| formula | space group | functional | energy of cohesion [eV/atom] |
|---|---|---|---|
| IrPd8Si2 | C2/m | ML-r2SCAN | 4.87 |
| Zr3ZnTe | Pm-3m | ML-r2SCAN | 4.53 |